Estimates from a network trained on simulations for possibly hypothetical materials (not simulated directly):

SrCo2Cu4HgF18 (Cm, monoclinic), absolute temperature 300 K; ML-r2SCAN; lattice thermal diffusivity 0.4 mm²/s